At the ML-DFT-r2SCAN level, Cs2HgF4 [I4/mmm] shows a phonon free energy at 600 K of -219 meV atom⁻¹.
At the ML-DFT-r2SCAN level, Hf2Ni [Fd-3m] shows a bulk modulus B of 139 GPa.
At the ML-DFT-r2SCAN level, Y2Te4Mo3O20 [#121] shows a bulk modulus B of 51 GPa.
At the ML-DFT-r2SCAN level, YGeO3 [#14] shows a V/N of 13.9 Å³/atom.
According to ML-r2SCAN+rVV10 shifted to the HSE06 gap, Ni2GaAlS5 (nickel gallium aluminum sulfide) [#164] has an ideal PCE at 0.5 μm absorber thickness (direct transitions only) of 7.8 %.
According to ML-r2SCAN+rVV10, PbSb2O6 (11-20)/CuCl (110) has an interface dipole potential step ΔV of -0.11 eV.
At the ML-r2SCAN+rVV10 level, the (001) surface of AgIn3As2S2 [P-4m2] shows a directionally averaged tensile surface stress of 0.10 N/m.
According to ML-r2SCAN+rVV10, Ru (10-11)/NbAs (001) has a contact potential difference V_CPD of 0.93 eV.
At the ML-r2SCAN+rVV10 level, Pt (111)/P (010) shows an interface dipole potential step ΔV of 1.29 eV.
According to ML-r2SCAN+rVV10 shifted to the HSE06 gap, Ba11H9N3O [#2] has a direct contribution to the absorption coefficient at 589 nm of 4.3 per μm.
At the ML-r2SCAN with HSE06 band edges level, C_{P} in ordered ZnSiAs1.5P0.5 [#5] (in the growth that favours it most) (remark: further charges may be stable) shows a charge-state -1 formation energy (EF at the VB maximum) of 2.33 eV.
According to ML-r2SCAN+U shifted to the HSE06 gap, Mn5CrO8 (manganese chromium oxide) [#1] has a n(589 nm) of 2.47.